# Output of a DFT surrogate for materials that may not exist

ML-DFT-r2SCAN run on RhBaGe in P4/nmm, no. 129, (0 0 1) facet finished: workfunction = 2.3 eV
ML-DFT-r2SCAN run on CuScBaS₃ in Cmcm, no. 63 finished: low-frequency dielectric constant = 18
ML-r2SCAN+rVV10 run on Ca14MgCd8Sb4As14 in P-1, (-111) surface finished: γ_surf = 0.8 J/m^2
ML-r2SCAN+rVV10 run on NaBr(100)/CuAu(110) interface (remark: this method failed a lab check) finished: ideal work of separation = 0.6 J/m^2
ML-r2SCAN+rVV10 run on Th₅CdTe₄ in P4/mmm, no. 123 finished: E_f = -1.0 eV per atom
ML-DFT-HSE06 run on W₂NbYbO₈ in P2/c, no. 13 finished: estimated electronic band gap = 0.4 eV
ML-r2SCAN+rVV10 run on Zr₂F₉AgAs₂O₂ in P2₁/c, no. 14 finished: mh = 9 mₑ
ML-DFT-r2SCAN run on Sn₃CuSc₃ in C2/m, no. 12 finished: modulus of elasticity in shear = 39 GPa